Estimates, from a fitted model

Table. ML-estimated compression modulus [GPa].
CeRe2: 180
KI0.2Br0.8: 14.5
Ce2Pd1.7Hf1.3: 69
PbSbF7 (P-1, triclinic): 36.7
CeRuPb: 80
NiSiF6: 39.9
V3InCO: 183
Y2TeI (C2/m, monoclinic): 45.7
MgH2SeO5: 47.9
CsBaNi2AsF4: 41.3
Sc2O0.7Se0.3: 106
Au0.81Fe0.19: 153
MgSe2: 58
SrBi2Ni2: 60
Zn7Co3: 121
NdPd4Ag: 131
HgSe0.77S0.23 (F-43m, cubic): 56
NbC0.9462N0.0498: 302
ZrNb2 (Fd-3m, cubic): 142
S(NGe)2: 71
Sr2TiCoO6: 160
V2P: 194
Co3Mo5As4P6: 169
Cs5CoO4 (Pbca, orthorhombic): 22.9